Surrogate-model predictions

Formula; Symmetry; Case; Method; Result
SiC; F-43m; La migration by the vacancy mechanism, 3C, on C's site, paired with a vacancy of C, charge -1; ML-predicted HSE06; migration enthalpy 5.21 eV
rhombohedral LiTaO3; -; Sn on interstitial sites carrying total charge 0; surrogate r2SCAN; migration barrier 0.87 eV
α-Al2O3; -; Co_i(+2); surrogate r2SCAN; hopping barrier for long-range diffusion 3.27 eV
ZnS; F-43m; +2 state of the interstitial Ta atom, zinc-blende; estimated r2SCAN; activation energy for migration 1.19 eV
GaSb; F-43m; +1 state of diffusing Hf interstitials, zinc-blende; ML-predicted r2SCAN; migration enthalpy 1.56 eV
ZnO; P63mc; B interstitial, q = +1, wurtzite; estimated r2SCAN; migration barrier 1.15 eV
Y2O3; Ia-3; interstitially diffusing Ni, q = +1, bixbyite; ML-predicted HSE06; activation energy for migration 0.96 eV
cubic BN; -; +1 state of mobile interstitial K; ML-predicted r2SCAN; rate-limiting migration barrier 1.68 eV
rhombohedral YOF; -; Y-site W with an adjacent Y vacancy in the -2 charge state; ML-r2SCAN; migration enthalpy 3.53 eV
HfO2 (hafnium dioxide); P2_1/c; interstitial vanadium diffusion, monoclinic, net charge +5; ML-estimated r2SCAN; migration barrier 2.19 eV
ZrO2; P21/c; manganese migration by the interstitial mechanism, monoclinic, charge +1; ML-r2SCAN; rate-limiting migration barrier 2.78 eV
GaN; P63mc; Fe in interstitial configuration in the +3 charge state, wurtzite; ML-predicted HSE06; diffusion barrier 1.63 eV
ZnSe; -; substitutional Ge on the Zn sublattice diffusing with a Zn vacancy in the 0 charge state, zinc-blende; surrogate r2SCAN; migration barrier 1.72 eV
MoS2; P63/mmc; tungsten migration by the interstitial mechanism, bulk 2H, charge +3; ML-estimated r2SCAN; diffusion barrier 1.45 eV
ZnTe; F-43m; F migration by the vacancy mechanism, zinc-blende, on Te's site, paired with a vacancy of Te, charge +1; ML-predicted r2SCAN; diffusion barrier 1.93 eV
Ga2O3; C2/m; N migration by the interstitial mechanism, β-phase, charge 0; ML-predicted r2SCAN; diffusion barrier 1.16 eV